A fitted model's guesses.

Calculations on SrYIn2 in R-3m with ML-r2SCAN+rVV10 yield a plasma frequency ω_p of 3.9 eV. With ML-DFT-r2SCAN, we obtain for Pd3Os9Ir3NiV3 in P-4 a plasma frequency ω_p of 3.9 eV. Calculations on Ag8Pt2In in C2/m with ML-DFT-r2SCAN yield a plasma frequency ω_p of 6.3 eV. Calculations on GaRh6Zn5 in Immm with ML-DFT-r2SCAN yield a plasma frequency ω_p of 6.3 eV. Calculations on ordered Zr0.5Ti1.5Ir3Pt3 in R3m with ML-r2SCAN, from the Fermi surface yield a mean intraband plasma frequency of 3.6 eV. Calculations on AlGe4Se6 in Cc with ML-r2SCAN+rVV10 yield a plasma frequency ω_p of 1.4 eV. Calculations on NbCRhPd in Pmmm with ML-DFT-r2SCAN yield a plasma frequency ω_p of 5.2 eV. Calculations on Pt9La2Sr in R-3m with ML-DFT-r2SCAN yield a plasma frequency ω_p of 3.1 eV. With ML-DFT-r2SCAN, we obtain for YCu2Sn2 in P4/nmm a plasma frequency ω_p of 4.6 eV. Calculations on SnZr3Sc in P-1 with ML-DFT-r2SCAN yield a plasma frequency ω_p of 1.9 eV. Calculations on HgAgHf4 in P4/mmm with ML-r2SCAN+rVV10, from the Fermi surface yield a mean intraband plasma frequency of 3.5 eV. With ML-DFT-r2SCAN, we obtain for MoNiReCu2Nb2 in F-43m a plasma frequency ω_p of 3.1 eV. Calculations on Sn7Pt3 in Im-3m with ML-DFT-r2SCAN yield a plasma frequency ω_p of 3.5 eV. Calculations on PtTaTeO6 in P42nm with ML-DFT-r2SCAN yield a plasma frequency ω_p of 1.9 eV. With ML-DFT-r2SCAN, we obtain for Fe2CeSi2 in P-3m1 a plasma frequency ω_p of 2.0 eV. With ML-r2SCAN+rVV10, we obtain for Bi2SmCa in R-3m a plasma frequency ω_p of 3.5 eV.